Surrogate-model predictions

Calculations on B replacing a Hf atom paired with Mg replacing a Hf atom in monoclinic HfO2 with ML-predicted HSE06 yield an energy released by the reaction B_Hf(-1) + Mg_Hf(-2) → B_Hf–Mg_Hf(-3) of 0.04 eV.
Calculations on one B atom in place of a host Cu atom in the first coordination shell of the F_i defect in cuprite Cu2O with ML-estimated HSE06 yield a binding energy (positive if they attract) (between neutral defects) of 2.13 eV.
With ML-HSE06, we obtain for the Li_In-Mn_i pair in crystalline InGaZnO4, with Ga and Zn ordered in rows a fixed-charge binding energy for Li_In(-1) + Mn_i(+3) → Li_In–Mn_i(+2) of 3.73 eV.
Calculations on Pd on Si's site next to interstitial Cu in c-Si with surrogate HSE06 yield an association energy for Pd_Si(-1) + Cu_i(+1) → Pd_Si–Cu_i(0) of 0.87 eV.